Estimates, from a fitted model

Each compound, then its ML-estimated Young's modulus [gigapascals]
Ta9.59Cu3.41: 231
MgGdGe: 109
Co4Sb9.2Sn2.8: 134
BH2: 11.9
PrOF: 153
Ta1.09Mn1.91: 251
Mg6Tm2Ge3O15: 180
Ta0.33Al0.45Cr0.022Fe0.198: 259
Ce2Si3C: 147
Ta0.73Zr0.27C: 495
Ta0.02V0.98C: 457
Sc3Si2: 171
Ti2V3C4N0.75O0.25: 422
Ta2S5 [P2/m, no. 10]: 66
Lu2N3: 241
Ti0.54Ta0.266Nb0.114V0.08C: 492
Re2HfBaO7: 190
GaF (gallium monofluoride): 45.7
Mn0.69B0.31: 375
Ru4Ni7La23: 41.2
Ta0.22V0.78C: 473
EuH6Zr6Bi4: 106
SrDy2Fe2O7: 192
Mn0.4Yb0.6: 44.6
Hf0.36Ti0.64: 118
Ti0.55V0.45C: 478
Nb0.75Ti0.25C0.87: 459
Ta0.5V0.5C: 495
Ti0.99In0.01: 120
GdIAu4 [P6/mmm, no. 191]: 62
Sn1.75Sb10.25Pt4: 114
Ti3Si0.58Ge0.42C2: 320